ML estimates.

crystalline Ta3V on amorphous ZrO2; ML-r2SCAN (remark: a learned potential made the glass; this method failed a lab check); effective work function 3.7 eV
a-ZrO2/Bi3Ir interface, with 2 O/nm² at the interface; ML-r2SCAN (remark: a learned potential made the glass; this method failed a lab check); effective work function 4.5 eV
a-HfSiO4/crystalline AlTi interface; ML-r2SCAN (remark: a learned potential made the glass; this method failed a lab check); effective work function 4.0 eV
a-SiO2/LuPt interface; ML-r2SCAN (remark: a learned potential made the glass; this method failed a lab check); effective work function 3.5 eV
Hf3Ru on amorphous Al2O3 with 2 O/nm² between them; ML-r2SCAN (remark: a learned potential made the glass; this method failed a lab check); effective work function 3.7 eV
PtW on amorphous HfO2 with 4.5 O/nm² between them; ML-r2SCAN (remark: a learned potential made the glass; this method failed a lab check); effective work function 4.9 eV
a-HfO2/crystalline Nb3HfC4 interface; ML-r2SCAN (remark: a learned potential made the glass; this method failed a lab check); effective work function 4.1 eV
Ru3Ta on amorphous HfO2; ML-r2SCAN (remark: a learned potential made the glass; this method failed a lab check); effective work function 4.2 eV